At the ML-r2SCAN meta-GGA level, Sr₀.₆₉Ga₀.₃₁O₀.₆₅₂N₀.₃₃₆ glass (remark: a learned potential made the glass) shows a formation energy of -2.01 eV/atom.
According to ML-r2SCAN+D3, Ga₇₂As₁₈Sb₈S₂ glass (remark: a learned potential made the glass) has a formation energy of -0.36 eV/atom.
According to ML-r2SCAN meta-GGA, 84.4ZnO·15.6Ta₂O₅ glass (remark: a learned potential made the glass) has a formation energy of -2.20 eV/atom.
According to ML-r2SCAN+D3, Si₃Sb₇Te₆₇Se₂₃ glass (remark: a learned potential made the glass) has a formation energy of 0.05 eV/atom.
At the ML-r2SCAN+D3 level, Ge₁₈Sb₁₂S₇₀ glass (remark: a learned potential made the glass) shows a formation energy of -0.20 eV/atom.
According to ML-r2SCAN+D3, amorphous Sb13Ge11As6Se70 (remark: a learned potential made the glass) has a formation energy of -0.11 eV/atom.
According to ML-r2SCAN+D3, Ga₈Ge₄₃Sb₂₂S₂₇ glass (remark: a learned potential made the glass) has a formation energy of -0.12 eV/atom.
According to ML-r2SCAN meta-GGA, Si₀.₇Mg₀.₃O₀.₉₀₄N₀.₅₃₁ glass (remark: a learned potential made the glass) has a formation energy of -2.17 eV/atom.
According to ML-r2SCAN+D3, amorphous Si26Se74 (remark: a learned potential made the glass) has a formation energy of -0.30 eV/atom.
At the ML-r2SCAN+D3 level, Ge₃₄Si₆Se₂₇S₃₃ glass (remark: a learned potential made the glass) shows a formation energy of -0.26 eV/atom.
According to ML-r2SCAN+D3, Ge₄₄Si₁₀S₄₆ glass (remark: a learned potential made the glass) has a formation energy of -0.22 eV/atom.
According to ML-r2SCAN+D3, amorphous Si13Sb15Ge11Se43S18 (remark: a learned potential made the glass) has a formation energy of -0.31 eV/atom.
At the ML-r2SCAN meta-GGA level, 76.4Ga₂O₃·18.2SrO·5.5Y₂O₃ glass (remark: a learned potential made the glass) shows a formation energy of -2.41 eV/atom.
According to ML-r2SCAN+D3, Ga₁₉S₈₁ glass (remark: a learned potential made the glass) has a formation energy of -0.20 eV/atom.
At the ML-r2SCAN meta-GGA level, amorphous Si57La20Al18Sr5 oxide (remark: a learned potential made the glass) shows a formation energy of -3.16 eV/atom.
According to ML-r2SCAN meta-GGA, (Ga₂O₃)₀.₇₂(La₂O₃)₀.₁₆(Y₂O₃)₀.₁₂ glass (remark: a learned potential made the glass) has a formation energy of -2.64 eV/atom.
According to ML-r2SCAN+D3, Si₅As₅S₉₀ glass (remark: a learned potential made the glass) has a formation energy of -0.08 eV/atom.
At the ML-r2SCAN+D3 level, amorphous Sb15As9Si10Se66 (remark: a learned potential made the glass) shows a formation energy of -0.19 eV/atom.
According to ML-r2SCAN meta-GGA, Si₀.₆₈Y₀.₃₂O₀.₉₇₈N₀.₅₇₅ glass (remark: a learned potential made the glass) has a formation energy of -2.46 eV/atom.
At the ML-r2SCAN+D3 level, amorphous Ge29Ga5As66 (remark: a learned potential made the glass) shows a formation energy of -0.10 eV/atom.
At the ML-r2SCAN meta-GGA level, Al₀.₈₁La₀.₁₉O₁.₂₀₆N₀.₁₉₆ glass (remark: a learned potential made the glass) shows a formation energy of -2.94 eV/atom.
At the ML-r2SCAN+D3 level, amorphous Ge21As5S49Se25 (remark: a learned potential made the glass) shows a formation energy of -0.15 eV/atom.
At the ML-r2SCAN+D3 level, amorphous Ge31Ga5S40Se24 (remark: a learned potential made the glass) shows a formation energy of -0.28 eV/atom.
According to ML-r2SCAN meta-GGA, amorphous Si58La34Sr8 oxide (remark: a learned potential made the glass) has a formation energy of -3.27 eV/atom.
According to ML-r2SCAN+D3, amorphous Sb31S38Se31 (remark: a learned potential made the glass) has a formation energy of -0.11 eV/atom.
At the ML-r2SCAN meta-GGA level, amorphous Al55Y28Si17 oxide (remark: a learned potential made the glass) shows a formation energy of -3.30 eV/atom.
According to ML-r2SCAN+D3, Ga₅₆Si₁₅Te₂₉ glass (remark: a learned potential made the glass) has a formation energy of -0.21 eV/atom.
At the ML-r2SCAN+D3 level, Ge₄₀As₁₂Te₄₈ glass (remark: a learned potential made the glass) shows a formation energy of 0.08 eV/atom.
According to ML-r2SCAN+D3, amorphous As19Si7Se46S28 (remark: a learned potential made the glass) has a formation energy of -0.10 eV/atom.
At the ML-r2SCAN meta-GGA level, 33.9Al₂O₃·31.4Sc₂O₃·34.7SiO₂ glass (remark: a learned potential made the glass) shows a formation energy of -3.29 eV/atom.
According to ML-r2SCAN+D3, Ge₁₈Sb₄Te₇₈ glass (remark: a learned potential made the glass) has a formation energy of 0.08 eV/atom.
At the ML-r2SCAN+D3 level, Ge₁₂Si₁₁As₄₆Te₂₉Se₂ glass (remark: a learned potential made the glass) shows a formation energy of 0.06 eV/atom.